Surrogate-model predictions for known or invented materials (not simulated directly)

- AlSb/MgS0.3125Se0.6875 on GaAs0.3125Sb0.6875(001): ML-HSE06 + spin-orbit coupling (remark: this method failed a lab check) conduction band lineup (second layer measured from the first layer) -0.17 eV
- In0.8125Ga0.1875As/MgS0.0625Se0.9375 on InP(001): ML-HSE06 + spin-orbit coupling (remark: this method failed a lab check) conduction band lineup (second layer measured from the first layer) 1.19 eV
- In0.1875Al0.0625Ga0.75As/Si0.71875Ge0.28125 on AlP0.75Sb0.25(001): ML-HSE06 + spin-orbit coupling (remark: this method failed a lab check) conduction band lineup (second layer measured from the first layer) -0.24 eV
- Al0.5625Ga0.4375As0.1875Sb0.8125/In0.125Ga0.875Sb on GaSb(001): ML-HSE06 + spin-orbit coupling (remark: this method failed a lab check) conduction band lineup (second layer measured from the first layer) -0.40 eV
- Al0.25Ga0.75Sb/In0.4375Al0.1875Ga0.375As on GaSb(110): ML-HSE06 + spin-orbit coupling (remark: this method failed a lab check) conduction band lineup (second layer measured from the first layer) -1.05 eV
- Ge/In0.5625Al0.4375P on InP(001): ML-HSE06 + spin-orbit coupling (remark: this method failed a lab check) conduction band lineup (second layer measured from the first layer) 0.50 eV
- Al0.125Ga0.875N/In0.0625Ga0.9375N on Al0.625Ga0.375N(10−10): ML-HSE06 + spin-orbit coupling (remark: this method failed a lab check) conduction band lineup (second layer measured from the first layer) -0.31 eV
- CdTe/Hg0.625Cd0.375Te on Hg0.3125Cd0.6875Te(001): ML-HSE06 + spin-orbit coupling (remark: this method failed a lab check) conduction band lineup (second layer measured from the first layer) -0.76 eV
- Ge/In0.125Al0.3125Ga0.5625As0.5625Sb0.4375 on InP(001): ML-HSE06 + spin-orbit coupling (remark: this method failed a lab check) conduction band lineup (second layer measured from the first layer) 0.48 eV
- Al0.3125Ga0.6875As0.9375Sb0.0625/In0.5Al0.5As on GaAs(110): ML-HSE06 + spin-orbit coupling (remark: this method failed a lab check) conduction band lineup (second layer measured from the first layer) -0.21 eV
- InAs0.1875P0.8125/In0.5625Al0.4375P on InP(001): ML-HSE06 + spin-orbit coupling (remark: this method failed a lab check) conduction band lineup (second layer measured from the first layer) 0.49 eV
- GaAs0.25Sb0.75/InAs0.4375P0.5625 on InP(001): ML-HSE06 + spin-orbit coupling (remark: this method failed a lab check) conduction band lineup (second layer measured from the first layer) -0.52 eV